Machine-learning estimates, not calculations

[ML-r²SCAN+rVV10] Cu3Au-type PaIr₃(111)/L12 HfIr₃(110) interface: work of separation = 4.7 J/m2
[ML-r²SCAN+rVV10] hexagonal Zr(0001)/antifluorite Rh₂P(110) interface: work of separation = 4.3 J/m2
[ML-r²SCAN+rVV10] orthorhombic Gd₃NbO₇(010)/tetragonal BaO₂(001) interface: work of separation = 0.7 J/m2
[ML-r²SCAN+rVV10] trigonal Sc₂C(01-11)/rhombohedral KErTe₂(10-14) interface (remark: this method failed a lab check: work of separation): work of separation = 1.1 J/m2
[ML-r²SCAN+rVV10] perovskite YScO₃(110)/rhombohedral ZnPdF₆(01-12) interface: work of separation = 1.5 J/m2
[ML-r²SCAN+rVV10] tetragonal CuAu(101)/hexagonal Tm(0001) interface: work of separation = 3.5 J/m2
[ML-r²SCAN+rVV10] rock-salt HoAs(100)/SiO₂(100) [P4₁2₁2] interface (remark: this method failed a lab check: work of separation): work of separation = 2 J/m2
[ML-r²SCAN+rVV10] orthorhombic V₃B₄(001)/cubic PrB₆(111) interface: work of separation = 3.2 J/m2
[ML-r²SCAN+rVV10] orthorhombic antiperovskite Sr₃SiO(100)/cubic Sc₄C₃(110) interface: work of separation = 1.6 J/m2
[ML-r²SCAN+rVV10] Cmce Ga(111) on I4/mcm BaTe2(100) (remark: this method failed a lab check: work of separation): work of separation = 0.8 J/m2
[ML-r²SCAN+rVV10] fcc Ag(110)/B2 HoMg(110) interface: work of separation = 2.3 J/m2
[ML-r²SCAN+rVV10] hexagonal Pt₂B(10-10)/rhombohedral Ba₃Nb₂O₈(0001) interface (remark: this method failed a lab check: work of separation): work of separation = 0.6 J/m2
[ML-r²SCAN+rVV10] Pnma NiGe(101) on Pnma Ir3Si4(100): work of separation = 3 J/m2
[ML-r²SCAN+rVV10] film of Nb(110) on Fe2P-type Pd₂Si(11−21) (remark: this method has passed no lab check, and failed one on pairs that react): work of separation = 3.8 J/m2
[ML-r²SCAN+rVV10] film of Al(111) on C(0001) (graphite type) (remark: this method failed its lab check): work of separation = 0.2 J/m2
[ML-r²SCAN+rVV10] tetragonal NbP(001)/orthorhombic ZrPtGe(001) interface: work of separation = 4.1 J/m2
[ML-r²SCAN+rVV10] tetragonal MgH₂(101)/tetragonal Si₃Ge(210) [diamond structure (310)] interface: work of separation = 1.2 J/m2
[ML-r²SCAN+rVV10] L10 NbIr(110)/orthorhombic CoAsS(010) interface (remark: this method failed a lab check: work of separation): work of separation = 3.4 J/m2
[ML-r²SCAN+rVV10] hexagonal Pd₂Ge(10-10)/cubic InSb(110) interface (remark: this method failed a lab check: work of separation): work of separation = 1.6 J/m2
[ML-r²SCAN+rVV10] Cmce LaOS(201) on Fm-3m PbS(100): work of separation = 0.7 J/m2
[ML-r²SCAN+rVV10] marcasite-type CuSe₂(010)/cubic CaO(100) interface (remark: this method failed a lab check: work of separation): work of separation = 0.4 J/m2
[ML-r²SCAN+rVV10] NaTl-type LiGa(111)/cubic InP(111)B interface (remark: this method failed a lab check: work of separation): work of separation = 1.5 J/m2
[ML-r²SCAN+rVV10] cubic Pd₃Sn(111)/tetragonal SnO₂(101) interface (remark: this method failed a lab check: work of separation): work of separation = 1.6 J/m2
[ML-r²SCAN+rVV10] P63/mmc C(0001) on Pm-3m LaPd3(111): work of separation = 0.8 J/m2